cubic LaCd(110) on a tetragonal ZrO2(100) substrate by ML-r2SCAN+rVV10 (remark: this method failed a lab check) → interface separation energy 1.79 J/m^2
Sr2LaNi6Te7 (No. 164) by ML-r2SCAN+rVV10 → modulus of rigidity (G) 26.7 GPa
Br4PdZn5 (C2/m) by ML-r2SCAN meta-GGA → modulus of rigidity (G) 9.1 GPa
amorphous La2O3-Al2O3-SiO2 (32.3 mol% La2O3 and 25.2 mol% Al2O3, balance SiO2) by an ML model of a learned potential → mass density 4.36 g/cm^3
SrMg7S8 (No. 154) by ML-r2SCAN+rVV10 → average linear thermal expansivity at room temperature 10.4 ×10⁻⁶ K⁻¹
Sr(SCP)Cl (No. 11) by ML-DD-r2SCANH with spin-orbit coupling → estimated band gap Eg 4.74 eV
CaCdS2 (No. 156) by ML-r2SCAN meta-GGA → modulus of rigidity (G) 13.4 GPa
RbMgScS3 (No. 63) by ML-r2SCAN+rVV10 → effective mass of a hole (m*h) 1.01 m₀